Task: estimate the ML-r²SCAN result for YAu in contact with Si(001), with Mg segregated at the interface.
Answer: interface energy E<sub>int</sub> 0.33 J/m²